## Sc6V3Ru2O9 in Cmcm
ML-r²SCAN, quasi-harmonic to first order results
r²SCAN orientation-averaged coefficient of linear thermal expansion at 300 K: 7.7 ppm/K

## Cs2LiYInCF13 in Fm-3m
ML-r²SCAN, quasi-harmonic to first order results
r²SCAN orientation-averaged coefficient of linear thermal expansion at 300 K: 29.5 ppm/K

## ZnGeAsP in I212121
ML-r²SCAN, quasi-harmonic to first order results
r²SCAN orientation-averaged coefficient of linear thermal expansion at 300 K: 6.7 ppm/K

## Hf2Be2Al4As3N5 in P212121
ML-r²SCAN results
αV/3 at 300 K: 4.5 ppm/K